formula	symmetry	system	theory	remark	result
La$_{2}$Si$_{2}$O$_{7}$(011) deposited on Si(110), coincidence cell 3	-	-	ML-r2SCAN+rVV10 with HSE06 band edges	-	VBO (film relative to the substrate) -2.5 eV
Mg$_{6}$TiIn$_{2}$Sn$_{4}$	Pmma, no. 51	-	ML-DFT (PBEsol)	-	resistivity ρ at 300 K 28 micro-ohm cm
a-S$_{0.48}$As$_{0.23}$Se$_{0.14}$Si$_{0.09}$Sb$_{0.06}$	-	-	ML-r2SCAN+D3	a learned potential made the glass	estimated gap without tail states 2.1 eV
Zn(0001) on BeAl2O4(101) (olivine structure)	-	-	ML-r2SCAN+rVV10 with HSE06 band edges	-	φ$_{Bn}$ 4.2 eV
GaW on amorphous HfO2	-	-	ML-r2SCAN meta-GGA	a learned potential made the glass; this method failed a lab check	Φ$_{m}$,eff 3.9 eV
LaV$_{3}$O$_{9}$	P2$_{1}$/m, no. 11	H interstitial (H$_{\mathrm{i}}$)	ML-HSE06 hybrid DFT	further charges may be stable	(+1/0) thermodynamic transition level above the valence band edge 2.2 eV
a-Ge$_{0.51}$Se$_{0.3}$As$_{0.19}$	-	-	ML-r2SCAN+rVV10	a learned potential made the glass	ΔE$_{form}$ 0.0 eV per atom
Ca$_{4}$Pb$_{3}$CoSi$_{8}$O$_{24}$	P1, no. 1	-	ML-HSE06 hybrid DFT	-	estimated E$_{gap}$ 4.3 eV
NaLiO	Pc, no. 7	-	ML-PBEsol+U	without LO-TO splitting	maximum zone-center phonon frequency (no LO-TO splitting) 596 cm^-1
PdCrNbO$_{6}$(100) surface	P4$_{2}$nm, no. 102	from the bulk band edges	ML-r2SCAN+U	-	ionisation energy 7.2 eV
Tb$_{9}$Np$_{2}$Cu$_{3}$Si$_{3}$S$_{25}$	Cc, no. 9	at 300 K	ML-r2SCAN meta-GGA	-	isotope-pure lattice thermal conductivity (LTC) 1.0 W/mK
SrMoAsO$_{6}$	P312, no. 149	-	ML-r2SCAN+U	-	G-modulus 48 GPa
junction between InGaP (In content 6.25%) and Al$_{0.8125}$Ga$_{0.1875}$As$_{0.625}$P$_{0.375}$ on a (110) GaAs substrate	-	-	ML-HSE06 + SOC	this method failed a lab check	VBO (first layer relative to the second layer) 0.2 eV
Fr$_{2}$CsCo$_{3}$O$_{6}$	Pnma, no. 62	-	ML-r2SCAN+U	-	E$_{f}$ -1.4 eV per atom
P-3m1 Ta2C(0001) on P-3m1 HfS2(0001)	-	-	ML-r2SCAN+rVV10	this method failed a lab check	work of separation W$_{sep}$ 2.1 J/m²
WS$_{2}$	P6$_{3}$/mmc, no. 194	N atom occupying a S lattice site (N$_{\mathrm{S}}$)	an ML model of the study of a defect (r2SCAN+rVV10, against HSE06's band edges)	further charges may be stable	ΔH$_{f}$ of the defect at E$_{F}$ = E$_{VBM}$ + E$_{g}$/2 in its most favorable growth limit 0.9 eV
Os(0001) on Si$_{2}$N$_{2}$O(010)	-	-	ML-r2SCAN+rVV10	this method failed a lab check	work of separation W$_{sep}$ 2.4 J/m²
a-Ta$_{0.38}$Si$_{0.3}$Al$_{0.26}$Ti$_{0.06}$O$_{2.06}$	-	-	ML-r2SCAN meta-GGA	a learned potential made the glass	low-frequency dielectric constant 9
IrPt$_{6}$Cu	I4/mmm, no. 139	-	ML-r2SCAN meta-GGA	-	resistivity ρ at 300 K 18 micro-ohm cm
Sr$_{3}$CrO$_{6}$	I-4m2, no. 119	-	ML-r2SCAN+U	-	estimated E$_{gap}$ 1.2 eV
Y$_{6}$GeBr$_{10}$	Pc, no. 7	-	ML-r2SCAN+rVV10 and HSE06	-	electronic contribution to the dielectric constant 6.2
amorphous Sb51Sc27Al22 oxide	-	-	an ML model of a learned potential	-	mass per unit volume 4.2 g/cc
amorphous silicon tantalum phosphorus lanthanum oxynitride (Ta/(Si+Ta+P+La) = 0.3, P/(Si+Ta+P+La) = 0.22, La/(Si+Ta+P+La) = 0.08, N/(N+O) = 0.43)	-	-	ML-r2SCAN+rVV10	a learned potential made the glass	elastic modulus (E) 116 GPa
face-centered cubic Pt	-	Sn as a dilute alloying solute	ML-r2SCAN meta-GGA	-	ΔH$_{sol}$ (elemental solute reference) -1.4 eV
junction between GaAsSb (Sb content 56.25%) and Hg$_{0.5625}$Zn$_{0.4375}$S$_{0.9375}$Te$_{0.0625}$ on a (001) In$_{0.375}$Al$_{0.3125}$Ga$_{0.3125}$As substrate	-	-	ML-HSE06 + SOC	this method failed a lab check	VBO (first layer relative to the second layer) 1.2 eV
amorphous Si58Y32La10 oxide	-	-	ML-r2SCAN meta-GGA	a learned potential made the glass	energy of formation per atom -3.3 eV per atom
Sr$_{3}$Y$_{2}$Sn$_{2}$O$_{9}$	P-42$_{1}$m, no. 113	-	ML-r2SCAN meta-GGA	-	bulk modulus K 110 GPa
LaTh$_{2}$GeN$_{5}$	I4/mcm, no. 140	-	ML-r2SCAN meta-GGA	-	effective mass of holes 0.8 mₑ
Cu$_{3}$FeO	P4/mmm, no. 123	-	ML-r2SCAN meta-GGA	-	G-modulus 40 GPa
RbTcH$_{8}$	P4/nmm, no. 129	-	ML-r2SCAN meta-GGA	-	estimated E$_{gap}$ 4.0 eV
Be$_{3}$Zn$_{2}$Cr$_{3}$Ni$_{4}$O$_{18}$	Ibca, no. 73	-	ML-r2SCAN+U	-	E$_{f}$ -1.8 eV per atom
K2La18AuN3	R-3	-	ML-r2SCAN meta-GGA	-	estimated E$_{gap}$ 0.0 eV